caesium fluoride (CsF) (Fm-3m) by ML-r²SCAN + SOC → conduction-band spin-splitting coefficient α 0.0000 eV Å
Ca2In2O5 (Ima2) by ML-r²SCAN + SOC → conduction-band spin-splitting coefficient α 0.0530 eV Å